Estimated by a model fitted to DFT

Formula	Method	Remark	Work of separation W_sep [J m⁻²]
tetragonal MoO2(001) deposited on InBr(010)	surrogate r²SCAN+rVV10	this method failed a lab check: work of separation	0.66
Cr(110) deposited on Ga4GeO8(001)	surrogate r²SCAN+rVV10	this method failed a lab check: work of separation	3.39
ZrAl3(001) deposited on TaO2(100)	surrogate r²SCAN+rVV10	-	1.97
TiC(100) deposited on LaMg3(111)	surrogate r²SCAN+rVV10	-	2.03
PrHg(111) deposited on Ta(100)	surrogate r²SCAN+rVV10	-	2.56
Pm-3m Na3OCl(110) on I-42d CuGaS2(110)	surrogate r²SCAN+rVV10	-	0.35
RuO2(100) deposited on Ir3Si(101)	surrogate r²SCAN+rVV10	-	2.38
Ir(111) on top of Ti5Si3(10−10)	surrogate r²SCAN+rVV10	this method has passed no lab check, and failed one on pairs that react	5.53